A fitted model's guesses for known or invented materials.

We ran ML-RPBE on Au5Bi3K5Rb3(110) [P-42m] and found that its ΔE_H (RPBE) is 0.24 eV.
When CoFe4Sb4(100) [C2] is calculated with ML-r2SCAN meta-GGA, the DFT-r2SCAN H2O adsorption energy is -0.42 eV.
When O12Se3Sn2(010) [Cmm2] is calculated with an ML model of the study of adsorption in HSE06 (starting from r²SCAN's structures), the adsorption energy E_ads of OH calculated with the HSE06 hybrid functional is 1.58 eV.
When Ga2Hf3Ir4Sb3(100) [I-4] is calculated with ML-RPBE, the ΔE_H (RPBE) is -0.51 eV.
We ran ML-RPBE on Ba7Cu2Mg2ORh4(11-23) [R-3m] and found that its ΔE_H (RPBE) is -0.57 eV.
We ran ML-r2SCAN meta-GGA on BaBi2Mn6(102) [P4/mmm] and found that its r2SCAN-calculated hydrogen adsorption energy ΔE_H is -0.37 eV.
We ran an ML model of the study of adsorption in HSE06+D4 (starting from r²SCAN's structures) on AcFe2GdO6(010) [Pmc2_1] and found that its energy of adsorption of OH from the D4-corrected HSE06 hybrid functional is 0.52 eV.
When CuNi3O4(101) [I4/mmm] is calculated with ML-RPBE, the E_ads of OH (RPBE) is 0.45 eV.
When the (11-21) surface of UCaIn [P-62m] is calculated with ML-RPBE, the ΔE_C (RPBE) is 1.66 eV.
When Mn2S6Ti(01-13) [P-3m1] is calculated with ML-RPBE, the ΔE_H (RPBE) is -0.30 eV.
When the (10-13) surface of LaNbSi3 [P63/mmc] is calculated with an ML model of the study of adsorption in HSE06+D4 (starting from r²SCAN's structures), the ΔE_ads of S (HSE06-D4) is -2.49 eV.
We ran an ML model of the study of adsorption in HSE06 (starting from r²SCAN's structures) on N2VY3(10-10) [P6_3/mmc] and found that its HSE06 ΔE_ads(N) is -2.18 eV.
When the (131) surface of Zr3GeSi [Cmmm] is calculated with ML-r2SCAN meta-GGA, the r2SCAN-calculated hydrogen adsorption energy ΔE_H is -1.34 eV.
When the (100) surface of Ir6InBi11 [Cm] is calculated with ML-RPBE, the E_ads of HCOO (RPBE) is -0.90 eV.
When CaGa4Pd(010) [Cmcm] is calculated with ML-RPBE, the ΔE_N (RPBE) is 0.28 eV.
When Al3TcZn2(01-11) [P-3m1] is calculated with ML-r2SCAN meta-GGA, the r2SCAN-calculated fluorine adsorption energy ΔE_F is -1.71 eV.
We ran ML-r2SCAN meta-GGA on AsCeRh2(101) [Pnma] and found that its DFT-r2SCAN NH3 adsorption energy is -0.86 eV.
We ran ML-RPBE on the (10-10) surface of Ti39N41 [P-3m1] and found that its E_ads of OH (RPBE) is -1.60 eV.
We ran an ML model of the study of adsorption in HSE06 (starting from r²SCAN+rVV10's structures) on Se8TlW6(10-11) [R-3] and found that its adsorption energy E_ads of CO calculated with the HSE06 hybrid functional is -1.22 eV.
When MoSe4Tl2(10-2) [C2] is calculated with ML-r2SCAN meta-GGA, the r2SCAN-calculated oxygen adsorption energy ΔE_O is 1.59 eV.
We ran an ML model of the study of adsorption in HSE06 (starting from r²SCAN's structures) on ordered Zr0.5Hf0.5B(001) [Amm2] and found that its HSE06 ΔE_ads(S) is -3.76 eV.
We ran an ML model of the study of adsorption in HSE06 (starting from r²SCAN's structures) on O2Pd3(11-20) [R-3m] and found that its adsorption energy E_ads of OH calculated with the HSE06 hybrid functional is 0.76 eV.
We ran ML-BEEF-vdW, on RPBE's structures on the (10-10) surface of Ni2ZrGe [P63/mmc] and found that its BEEF-vdW hydrogen adsorption energy E_ads is -0.71 eV.
When FIn3Ir(021) [Cmmm] is calculated with an ML model of the study of adsorption in HSE06 (starting from r²SCAN+rVV10's structures), the HSE06 ΔE_ads(H) is -0.55 eV.
We ran ML-r2SCAN meta-GGA on Ca3O4(001) [I4_1/amd] and found that its DFT-r2SCAN H2O adsorption energy is -0.86 eV.
We ran ML-RPBE on the (001) surface of Hf2IrCu [P4/mmm] and found that its ΔE_H (RPBE) is -0.54 eV.
When Li7O2(011) [Pmmn] is calculated with ML-RPBE, the E_ads of NH (RPBE) is -0.61 eV.
We ran an ML model of the study of adsorption in HSE06+D4 (starting from r²SCAN's structures) on C11H14N2O2(010) [C2/c] and found that its ΔE_ads of H (HSE06-D4) is 0.64 eV.
We ran ML-RPBE on Ca2Hf2N3(10-14) [R-3m] and found that its ΔE_H (RPBE) is -0.88 eV.
We ran ML-r2SCAN meta-GGA on B6Cr18GeIr8W2(110) [P4mm] and found that its r2SCAN-calculated fluorine adsorption energy ΔE_F is -1.57 eV.
When FeHfO6Ta(201) [P4_2nm] is calculated with ML-r2SCAN meta-GGA, the r2SCAN-calculated carbon adsorption energy ΔE_C is 4.17 eV.
When the (110) surface of YFe2MgC [Cmcm] is calculated with ML-r2SCAN meta-GGA, the DFT-r2SCAN CO adsorption energy is -2.35 eV.